HgBaGeS4 in Ama2, #40 was studied in ML-r2SCAN+rVV10, where its hole mass equals 1.19 m_e. Within ML-r²SCAN, Sr dissolved in Ag at 550 K is found to have a free energy of segregation to grain boundaries of -0.92 eV. Within ML-HSE, O vacancy in Li2Ga2SeO3 in C2 (remark: further charges may be stable) is found to have a transition level above valence band (0/-1) of 3.92 eV. Within ML-HSE06 + SOC, GaAs/In0.3125Al0.6875As0.5P0.5, coherently strained to (001)-oriented InP (remark: this method failed a lab check) is found to have a hole barrier from the first layer into the second of 0.59 eV. Within ML-r²SCAN, amorphous SiO2/HfO2 with a mixed-oxide dipole layer (75% B, 25% Te) (remark: a learned potential made the glass; this method failed a lab check; the HfO2 is largely crystalline) is found to have a threshold shift of -0.567 V. Within ML-r2SCAN with HSE06 band edges, As(Zn) in Zn2CaAs2 in P1, #1 (remark: further charges may be stable) is found to have a transition level above valence band (0/-1) of 0.58 eV. ordered Sn0.5Si0.5OF2 in C2/m, #12 was studied in ML-r2SCAN+rVV10, where its hole mass equals 5.2 m_e. Within an ML model of a dielectric-dependent hybrid + SOC, KTaO3/SrZrO3, coherently strained to (001)-oriented BiScO3 (remark: this method failed a lab check) is found to have an electron barrier from the first layer into the second of 1.82 eV. Within ML-r²SCAN, the (102) surface of Li2Sr4Si4O12Te in Pm is found to have a surface energy of 0.81 J/m². The (102) facet of NiZrGe in Pnma, #62 was studied in ML-r²SCAN, where its surface energy equals 2.05 J/m². A dilute Ir solute in Ta in Im-3m was studied in ML-r²SCAN, where its heat of solution from its element equals -1.91 eV. Within ML-r²SCAN, the HfSiO4/largely disordered Ir3Ca interface (remark: a learned potential made the glass) is found to have a unrelaxed work of separation of 2.45 J/m². Within ML-r2SCAN with HSE06 band edges, Br on O's site in BaZnO2 in P3121 (in the growth that favours it most) (remark: further charges may be stable) is found to have a formation energy with Fermi level in mid gap of 1.26 eV. Al4Ce3Si6 in P-3m1, #164 was studied in ML-r²SCAN, where its predicted band gap equals 0.00 eV. Within ML-r2SCAN+rVV10, amorphous Si35C34N31 at 3.014 g/cm³ (remark: a learned potential made the glass) is found to have a Young's modulus of 295 GPa. Migration of the hydrogen vacancy in HTaO3 in R3c, #161 (ion charge: 1, path: the easiest) was studied in ML-r2SCAN on a learned potential's paths, where its migration barrier equals 1.41 eV.